Surrogate-model predictions

Task: estimate the estimated r2SCAN+rVV10 result for Cmc21 Rb2Se3(110)/R3m indium monoselenide (0001).
Answer: work of separation per unit area 0.22 J m⁻²

Q: What does estimated r2SCAN+rVV10 give for P-6m2 niobium nitride (10-10)/P6/mmm niobium diboride (10-11)?
A: The work of separation per unit area is 2.3 J m⁻².

Q: What does estimated r2SCAN+rVV10 give for I4/mmm Gd2BiO2(001)/I4/mmm indium(101)?
A: The work of separation per unit area is 1.61 J m⁻².

Task: estimate the estimated r2SCAN+rVV10 result for I41/amd molybdenum monoboride (001)/Cmcm Ca3VN3(001) (remark: this method failed a lab check: work of separation).
Answer: work of separation per unit area 2.36 J m⁻²

Task: estimate the estimated r2SCAN+rVV10 result for I4/mcm CuAl2(211) on P6/mmm YCo5(11-21).
Answer: work of separation per unit area 3.81 J m⁻²

Task: estimate the estimated r2SCAN+rVV10 result for F-43m CdS(110) on I-42d CuAlTe2(110).
Answer: work of separation per unit area 1.13 J m⁻²

Task: estimate the estimated r2SCAN+rVV10 result for Fm-3m ThP(100) on Fm-3m MgO(100) (remark: this method failed a lab check: work of separation).
Answer: work of separation per unit area 0.64 J m⁻²

Q: What does estimated r2SCAN+rVV10 give for P63/mmc Mo2GaC(0001)/P-3m1 lanthanum oxyselenide (0001) (remark: this method failed a lab check: work of separation)?
A: The work of separation per unit area is 1.77 J m⁻².

Task: estimate the estimated r2SCAN+rVV10 result for Im-3m niobium(111)/Pm-3m TiIr3(111).
Answer: work of separation per unit area 4.63 J m⁻²

Task: estimate the estimated r2SCAN+rVV10 result for Fm-3m YB12(100) on Cm AlGa3N4(010) [wurtzite (11-20)] (remark: this method failed a lab check: work of separation).
Answer: work of separation per unit area 3.38 J m⁻²

Task: estimate the estimated r2SCAN+rVV10 result for P4/mbm Mo3B2(110)/P4/nmm lead fluorobromide (001) (remark: this method failed a lab check: work of separation).
Answer: work of separation per unit area 0.91 J m⁻²

Task: estimate the estimated r2SCAN+rVV10 result for Fm-3m sodium bromide (110)/Cc Cu2SiS3(010).
Answer: work of separation per unit area 0.32 J m⁻²

Task: estimate the estimated r2SCAN+rVV10 result for P63/mmc Tm(0001) on Pnma YF3(111) (remark: this method failed a lab check: work of separation).
Answer: work of separation per unit area 1.41 J m⁻²

Q: What does estimated r2SCAN+rVV10 give for anatase-structured titanium dioxide (101) with an Al3Sc(111) overlayer (remark: this method failed a lab check: a work of adhesion's change between two substrates)?
A: The interface separation energy is 1.32 J m⁻².

Task: estimate the estimated r2SCAN+rVV10 result for tungsten disilicide (110) with a strontium(111) overlayer (remark: this method has passed no lab check, and failed one on pairs that react).
Answer: interface separation energy 1.82 J m⁻²

Q: What does estimated r2SCAN+rVV10 give for Fm-3m lanthanum monosulfide (100)/P-3m1 SrMg2Bi2(0001) (remark: this method failed a lab check: work of separation)?
A: The work of separation per unit area is 0.96 J m⁻².